Surrogate-model predictions

With surrogate r²SCAN+rVV10, we obtain for F-43m ScPdSb(110) on R-3m RbLaS2(10-14) a work of separation (WoS) of 0.85 J/m^2. With surrogate r²SCAN+rVV10, we obtain for P63/mmc Hf3Al3C5(0001) on Pnma NiGe(001) a work of separation (WoS) of 2.63 J/m^2. Calculations on a Mo2N(101)/Sr4As2O(001) junction with surrogate r²SCAN+rVV10 (remark: this method failed a lab check: work of separation) yield a work of separation (WoS) of 1.92 J/m^2. Calculations on a Zr(10-11)/TaO2(100) junction with surrogate r²SCAN+rVV10 yield a work of separation (WoS) of 2.69 J/m^2.